Within ML-hybrid DFT (HSE06), interstitial O in C4H4O2N2 in P21/c (remark: further charges may be stable) is found to have a transition level above valence band (+1/0) of 0.62 eV.